Wherever a method is named below, the value is a machine-learned estimate of what it would give, not a calculation or measurement. Some random noise has been added.

Method: surrogate r2SCAN; property: solute segregation energy (energy with the dopant at its preferred interface site less that with it in the semiconductor); structure: a single Cr interstitial located at the SiGe(001)/In boundary (remark: an idealized interface); value: about -0.8 eV.
With the surrogate r2SCAN functional, the segregation energy per atom (most stable interface position minus a position inside the semiconductor) for the N_Si substitutional defect placed at the Mo2C (ζ-Fe2N type)-on-SiGe(001) interface (remark: an idealized interface) works out to -3.6 eV.
For a single Ta interstitial sitting between the amorphous Hf0.6Mg0.4O1.6 film and the Si(001) surface (remark: an idealized interface; a learned potential made the glass), we find the surrogate r2SCAN bulk-to-interface transfer energy (dopant energy at the best interface site minus that in the semiconductor) to be -0.31 eV.
The surrogate r2SCAN interface segregation energy (referenced to the dopant inside the semiconductor, negative if the best interface site attracts it) for In occupying one Si site at the interface that Si(001) forms with Ca5Ge3 (remark: an idealized interface) is -1.42 eV.
